Machine-learning estimates, not calculations

Nb (110)/TlAsS2 (001) interface by estimated r²SCAN+rVV10 (remark: this method failed a lab check: work of separation) → interfacial work of separation 3.29 J m⁻²
Ge (111)/GaAs (111)B interface by estimated r²SCAN+rVV10 → interfacial work of separation 1.6 J m⁻²
SrGa4 (101)/Ta (110) interface by estimated r²SCAN+rVV10 → interfacial work of separation 3.19 J m⁻²
Ta (110)/CoSb3 (110) interface by estimated r²SCAN+rVV10 (remark: this method failed a lab check: work of separation) → interfacial work of separation 3.14 J m⁻²
KCuO2 (110)/BaPbO3 (110) interface by estimated r²SCAN+rVV10 → interfacial work of separation 0.64 J m⁻²
TaIrTe4 (001)/ZnGa2Te4 (100) interface by estimated r²SCAN+rVV10 (remark: this method failed a lab check: work of separation) → interfacial work of separation 0.22 J m⁻²
MoN (10-11)/MoC (11-20) interface by estimated r²SCAN+rVV10 → interfacial work of separation 4.37 J m⁻²
CuAu (101)/WC (10-11) interface by estimated r²SCAN+rVV10 → interfacial work of separation 3.23 J m⁻²
Ti3SiC2 (0001)/Pd (100) interface by estimated r²SCAN+rVV10 → interfacial work of separation 5.39 J m⁻²
Ni3S2 (10-11)/BaTe2 (101) interface by estimated r²SCAN+rVV10 (remark: this method failed a lab check: work of separation) → interfacial work of separation 0.8 J m⁻²
PtSb (10-11)/Zr2Si (101) interface by estimated r²SCAN+rVV10 → interfacial work of separation 3.34 J m⁻²
BaHCl (001)/GaSb (110) interface by estimated r²SCAN+rVV10 → interfacial work of separation 0.21 J m⁻²
Ta2AlC (0001)/SbI3 (0001) interface by estimated r²SCAN+rVV10 (remark: this method failed a lab check: work of separation) → interfacial work of separation 1.5 J m⁻²
Al (111)/cubic ZnS (110) interface by estimated r²SCAN+rVV10 (remark: this method failed a lab check: work of separation) → interfacial work of separation 0.53 J m⁻²
Fm-3m NdTe(100) on P42/nmc ZrO2(001) by estimated r²SCAN+rVV10 (remark: this method failed a lab check: work of separation) → interfacial work of separation 0.95 J m⁻²
Immm Ti3B4(001) on Pm-3m Pd3Sn(110) by estimated r²SCAN+rVV10 → interfacial work of separation 3.76 J m⁻²
Cr (110)/NiSi2 (110) (fluorite structure) interface by estimated r²SCAN+rVV10 (remark: this method has passed no lab check, and failed one on pairs that react) → interfacial work of separation 3.84 J m⁻²
Fm-3m Rh(100) on Pnma BaCu2Se2(001) by estimated r²SCAN+rVV10 (remark: this method failed a lab check: work of separation) → interfacial work of separation 2.96 J m⁻²
I4/mmm Rb2CaH4(001) on Pnma ThS2(100) by estimated r²SCAN+rVV10 → interfacial work of separation 0.24 J m⁻²
Ru (0001)/InN (0001)B interface by estimated r²SCAN+rVV10 (remark: this method failed a lab check: work of separation) → interfacial work of separation 3.38 J m⁻²
Fm-3m ThSe(100) on Fm-3m RbCl(100) by estimated r²SCAN+rVV10 (remark: this method failed a lab check: work of separation) → interfacial work of separation 0.2 J m⁻²
GdNbO4 (010)/HfSiO4 (110) interface by estimated r²SCAN+rVV10 → interfacial work of separation 1.11 J m⁻²
Hf (0001)/GeO2 (110) (rutile structure) interface by estimated r²SCAN+rVV10 (remark: this method failed a lab check: a work of adhesion's change between two substrates) → interfacial work of separation 3.16 J m⁻²
hexagonal C (0001)/CsBr (100) interface by estimated r²SCAN+rVV10 (remark: this method failed a lab check: work of separation) → interfacial work of separation 0.13 J m⁻²